a film of a-B$_{0.9}$Ba$_{0.1}$O$_{1.05}$N$_{0.26}$ on 3C-SiC was studied in ML-r²SCAN with hybrid band edges (remark: a learned potential made the glass; this method failed a lab check), where its electron barrier equals 3.6 eV.
Within ML-r²SCAN with hybrid band edges, a film of a-Al$_{0.5}$Hf$_{0.5}$O$_{0.39}$N$_{0.91}$ on Ge$_7$Sn (remark: a learned potential made the glass; this method failed a lab check) is found to have an electron barrier of 2.1 eV.
Within ML-r²SCAN with hybrid band edges, a film of a-Tm$_{0.7}$Be$_{0.3}$O$_{0.98}$N$_{0.25}$ on 4H-SiC (remark: a learned potential made the glass; this method failed a lab check; 4f levels left out) is found to have an electron barrier of 0.2 eV.
Within ML-r²SCAN with hybrid band edges, a film of a-Nb$_{0.8}$Zr$_{0.2}$O$_{2.4}$ on 3C-SiC (remark: a learned potential made the glass; this method failed a lab check) is found to have an electron barrier of 0.8 eV.
a film of a-Al$_{0.9}$In$_{0.1}$O$_{1.5}$ on gallium arsenide was studied in ML-r²SCAN with hybrid band edges (remark: a learned potential made the glass; this method failed a lab check), where its electron barrier equals 1.3 eV.
Within ML-r²SCAN with hybrid band edges, a film of a-HoTbO$_3$ on 4H-SiC (remark: a learned potential made the glass; this method failed a lab check; 4f levels left out) is found to have an electron barrier of -0.2 eV.
a film of a-Sc$_{0.6}$Nd$_{0.4}$O$_{1.5}$ on silicon was studied in ML-r²SCAN with hybrid band edges (remark: a learned potential made the glass; this method failed a lab check; 4f levels left out), where its electron barrier equals 1.7 eV.
Within ML-r²SCAN with hybrid band edges, a film of a-Ti$_{0.6}$Ga$_{0.4}$O$_{1.1}$N$_{0.47}$ on 1L tungsten disulfide (remark: a learned potential made the glass; this method failed a lab check) is found to have an electron barrier of 0.3 eV.
a film of a-Al$_{0.9}$La$_{0.1}$O$_{0.91}$N$_{0.39}$ on 1L tungsten disulfide was studied in ML-r²SCAN with hybrid band edges (remark: a learned potential made the glass; this method failed a lab check), where its electron barrier equals 2.0 eV.
a film of a-Ti$_{0.9}$Zr$_{0.1}$O$_2$ on 1L tungsten diselenide was studied in ML-r²SCAN with hybrid band edges (remark: a learned potential made the glass; this method failed a lab check), where its electron barrier equals -0.3 eV.
a film of a-Si$_{0.8}$Cu$_{0.2}$O$_{1.8}$ on germanium was studied in ML-r²SCAN with hybrid band edges (remark: a learned potential made the glass; this method failed a lab check), where its electron barrier equals 3.4 eV.
a film of a-La$_{0.6}$Lu$_{0.4}$O$_{0.91}$N$_{0.39}$ on gallium nitride was studied in ML-r²SCAN with hybrid band edges (remark: a learned potential made the glass; this method failed a lab check), where its electron barrier equals 0.7 eV.
Within ML-r²SCAN with hybrid band edges, a film of a-Ti$_{0.5}$La$_{0.5}$O$_{1.07}$N$_{0.46}$ on gallium nitride (remark: a learned potential made the glass; this method failed a lab check) is found to have an electron barrier of 0.9 eV.
a film of a-Sr$_{0.7}$Ga$_{0.3}$O$_{1.15}$ on gallium nitride was studied in ML-r²SCAN with hybrid band edges (remark: a learned potential made the glass; this method failed a lab check), where its electron barrier equals 1.2 eV.
Within ML-r²SCAN with hybrid band edges, a film of a-P$_{0.5}$Ga$_{0.5}$O$_{1.71}$N$_{0.19}$ on gallium nitride (remark: a learned potential made the glass; this method failed a lab check) is found to have an electron barrier of 2.6 eV.
a film of a-Nb$_{0.8}$Hf$_{0.2}$O$_{2.4}$ on InGaSb$_2$ was studied in ML-r²SCAN with hybrid band edges (remark: a learned potential made the glass; this method failed a lab check), where its electron barrier equals 1.6 eV.